crystal	space group	theory	modulus of rigidity (G) [GPa]
AgPdSe3	C2/m	ML-DFT-r2SCAN	13